AlxGa1−xSb (x = 0.875)–In0.1875Al0.8125As0.875P0.125 heterointerface on a (001) InAs substrate | ML-HSE06 + spin-orbit coupling | predicted first layer's gap: 1.36 eV
Ta12Nb2Ir3 in R-3m | ML-r²SCAN | magnetisation: 0.018 T
Li4TiTe4 in I-42m | ML-r2SCAN and r2SCAN+rVV10 | highest polar longitudinal frequency: 368 cm-1
R-3m Sr3V2O8(0001) on C2/c CaGa4O7(20-1) | ML-r2SCAN+rVV10 | shortest distance across: 1.96 Å